Predictions of a model fitted to DFT (not simulated directly):

ML-r2SCAN+rVV10 run on Ge2 Sb1 Zn1 in I-42d finished: B0 = 57 GPa
ML-r²SCAN run on Fe8 Si4 W1 Y1 in Pnnm finished: B0 = 158 GPa
ML-GGA-PBEsol run on Cr1 Ni2 Pt1 in I-4m2 finished: B0 = 246 GPa
ML-r²SCAN run on Be14 In1 Si1 in Cmmm finished: B0 = 109 GPa
ML-r2SCAN+rVV10 run on Hf5 Se2 in I4/mmm finished: B0 = 79 GPa
ML-r2SCAN+rVV10 run on Ca11In3Sb4P3 in C2/m finished: B0 = 39.7 GPa
ML-r2SCAN+rVV10 run on Au1 H1 Sr1 Te4 in P3_121 finished: B0 = 26.5 GPa
ML-r²SCAN run on Ni6IrPdSe12 in P-42m finished: B0 = 67 GPa
ML-r²SCAN run on La5Ag4Zn in P4/mmm finished: B0 = 53 GPa
ML-r2SCAN+rVV10 run on K2 Pr1 S4 Sb1 in P-1 finished: B0 = 32.9 GPa
ML-r²SCAN run on Ba2CdFeSe4 in Pnma finished: B0 = 39.2 GPa
ML-r2SCAN+rVV10 run on As2 I3 La4 in P-3m1 finished: B0 = 30.1 GPa
ML-r²SCAN run on Ca3CuAg2 in Im-3m finished: B0 = 40.6 GPa
ML-r²SCAN run on La2RhPtO2 in P-6m2 finished: B0 = 128 GPa
ML-r2SCAN+rVV10 run on CoP4H3C2N6 in P-31m finished: B0 = 74 GPa
ML-r²SCAN run on Ga1 Ir4 V1 Zn2 in R-3m finished: B0 = 257 GPa